Estimated by a model fitted to DFT

We ran ML-estimated HSE06 on a Ge_C substitution next to interstitial copper in diamond and found that its Fermi-level-dependent binding energy at the conduction band's bottom is 0.49 eV.
When an extra Co atom between lattice sites in the first coordination shell of an interstitial H atom in polar orthorhombic HfO2 is calculated with surrogate HSE06, the binding energy of the +2 complex is -0.04 eV.
When a nearest-neighbor pair of a V_O vacancy and arsenic at an indium site in bixbyite In2O3 is calculated with surrogate HSE06, the equilibrium binding energy at the host's own trapped hole's level is -0.82 eV.
We ran ML-predicted HSE06 on the In_C-P_Si pair in 3C-SiC and found that its complex binding energy, In_C(0) + P_Si(+1) → In_C–P_Si(+1) is 0.89 eV.
When the nearest-neighbour configuration of Si occupying one Al site and a single P atom replacing Al in wurtzite AlN is calculated with ML-HSE06, the fixed-charge binding energy for P_Al(-2) + Si_Al(+1) → P_Al–Si_Al(-1) is 1.38 eV.
When a complex of Cl substituting for N and a Mo_B substitution in bulk hexagonal BN is calculated with estimated HSE06, the binding energy (positive if they attract) (Cl_N(+2) + Mo_B(+2) → Cl_N–Mo_B(+4)) is -1.93 eV.
We ran ML-HSE06 on a complex of substitutional Si on the Al sublattice and a Si atom occupying an Al site in θ-Al2O3 and found that its E_B (neutral) is 1.06 eV.
When S on the Te sublattice and In occupying one Cd site on neighbouring sites in sphalerite-type CdTe is calculated with ML-HSE06, the charge-neutral pair binding energy is 0.08 eV.
We ran ML-estimated HSE06 on As on N's site next to Y on Si's site in orthorhombic Si2N2O and found that its binding energy when E_F lies at the valence band's top is 2.85 eV.
When Mg on Zn's site next to Sc on Zn's site in zinc-blende ZnS is calculated with estimated HSE06, the binding energy (positive if they attract) (Mg_Zn(0) + Sc_Zn(0) → Mg_Zn–Sc_Zn(0)) is 0.08 eV.
We ran surrogate HSE06 on N replacing a Si atom paired with Pd at a Si site in Si-I and found that its binding energy, neutral complex from neutral partners is 1.55 eV.
When a C atom occupying an As site next to Cl in place of one As atom in cubic AlAs is calculated with ML-estimated HSE06, the E_B (neutral) is 1.94 eV.